{"formula": "tetragonal YSi2(001)/β-ThCl4(101) stack", "xc": "ML-r2SCAN+rVV10 with HSE06 band edges", "remark": "this method failed a lab check", "electron barrier height [eV]": 1.36}
{"formula": "P-6m2 LiPd(0001) on F-43m CdS(110)", "xc": "ML-r2SCAN+rVV10 with HSE06 band edges", "remark": "this method failed a lab check", "electron barrier height [eV]": -0.03}